# A fitted model's guesses for possibly hypothetical materials

Within ML-r2SCAN with HSE06 band edges, MoNi3 in contact with BeTe(110) (remark: this method failed a lab check) is found to have an electron barrier of 1.70 eV.

The Mo_V defect in tetragonal BiVO4 [#141] was studied in ML-HSE06 (remark: further charges may be stable), where its transition level above valence band (+1/0) equals 3.08 eV.

orthorhombic Sc2Hf3Ge4 [#62] was studied in ML-r2SCAN, where its estimated band gap equals 0.00 eV.

Within ML-r2SCAN, a single zirconium impurity atom in hcp Mo is found to have a heat of solution from its element of 0.14 eV.

Within ML-r2SCAN+rVV10, a dilute Ag solute in P [P63/mmc] is found to have a heat of solution from its element of 1.27 eV.

Ca8Ga2Sn [C2/m] was studied in ML-r2SCAN, where its energy of formation equals -0.39 eV per atom.

Within ML-r2SCAN, melt-quenched amorphous (La2O3)0.19(ZrO2)0.333(SiO2)0.262(GeO2)0.214 (remark: a learned potential made the glass) is found to have a static dielectric constant of 15.8.

The V_F defect in trigonal PdRuF6 [#163] was studied in ML-r2SCAN with HSE06 band edges (remark: further charges may be stable), where its transition level above valence band (+1/0) equals 0.98 eV.

Zn0.3125Cd0.6875Te/In0.25Al0.4375Ga0.3125Sb on Zn0.375Cd0.625Te(001) was studied in ML-HSE06+SOC (remark: this method failed a lab check), where its electron barrier from the first layer into the second equals 0.01 eV.

a crystalline Mo3WN4 gate electrode on a-ZrO2 was studied in ML-r2SCAN (remark: a learned potential made the glass; this method failed a lab check), where its effective work function equals 3.99 eV.

an orthorhombic Sr3Si5(110) slab [#43] was studied in ML-r2SCAN, where its adsorption energy of N by r2SCAN equals -1.05 eV.

orthorhombic InNi9Sb2 [#63] was studied in ML-r2SCAN, where its estimated band gap equals 0.00 eV.